Calculated results with some random noise added

| formula | space group | system | functional | remark | result |
|---|---|---|---|---|---|
| C | - | vacancy-assisted As on C sites (with V_C) with charge -1, diamond-cubic | approximate r2SCAN | r2SCAN's barrier changed by -0.77 eV from the smaller supercell to the larger, so it may not be converged in the cell's size | migration barrier (in all three dimensions) 8.76 eV |
| La2O3 | - | vacancy-assisted F on O sites (with V_O) in charge state +1, hexagonal | approximate r2SCAN | At the highest saddle the closed shell isn't the lowest electronic state; In r2SCAN a state with 2 unpaired electrons is lower at the lowest form or the saddle, and no path was calculated in it | diffusion barrier (within the (0 0 1) plane) 1.64 eV |
| In2O3 | Ia-3 | Cr(i) carrying total charge +3, bixbyite, unpaired electrons: 3 | approximate r2SCAN | r2SCAN's barrier changed by -0.30 eV from the smaller supercell to the larger, so it may not be converged in the cell's size | long-range migration barrier (in all three dimensions) 1.52 eV |